All results below come from a machine-learned surrogate that estimates what the named method would give; none is a calculation or measurement. Some random noise has been added.

What does ML-estimated HSE06 give for the defect-pair binding energy of a pair of adjacent defects in HfO2 (P21/c) comprising the Sc interstitial and an interstitial Na atom (remark: all defects neutral)? 0.3 eV.
According to ML-estimated r2SCAN+rVV10, the work of separation for the Al(001)-on-Al-ended AlB2(0001) (aluminium diboride structure) interface carrying 9.7 Mn atoms per square nanometre (remark: this method has passed no lab check, and failed one on pairs that react) equals 3.6 J/m².
Next is Si (Fd-3m) containing interstitial Fe and one Sr atom in place of a host Si atom as nearest neighbours (remark: all defects neutral), where ML-estimated HSE06 puts the pair binding energy at about 2.3 eV.
If ML-estimated HSE06 is used for P at a site normally held by Zn immediately neighbouring Cl occupying one O site in ZnO (P63mc), the resulting pair binding strength (energy by which the neutral pair lies below its separate neutral constituents) is -0.9 eV.
